Output of a DFT surrogate for possibly hypothetical materials (not calculations):

Formula & Method & Ideal work of separation (unrelaxed) [J/m²] \\
\hline
monolayer WS2 on TiSe2 & ML-r2SCAN+rVV10 & 0.28 \\